Provenance: each value below was estimated by a machine-learned model emulating the named method, and none was calculated or measured. Some random noise has been added.

The entry for the Al interstitial at the interface that Ge(001) forms with PtGe2 (CaCl2 type) (remark: an idealized interface) records the ML-r2SCAN segregation energy per dopant atom as -3.22 eV.
With exchange and correlation described by ML-r2SCAN, the segregation energy (minimum dopant energy over interface sites minus its energy within the semiconductor) for an extra Cl atom between lattice sites at the interface between Ti5Ge3 and Ge(001) (remark: an idealized interface) is -1.9 eV.
For reference, the ML-r2SCAN interface segregation energy (lowest-energy interface site minus semiconductor bulk site) for Se substituting for Si where HfB2 meets Si(001) (remark: an idealized interface) is about -3.1 eV.
The short answer is that the ML-r2SCAN interface segregation energy (lowest-energy interface site minus semiconductor bulk site) for interstitial Ni at the interface between HfW2 and Ge(001) (remark: an idealized interface) is -1.53 eV.
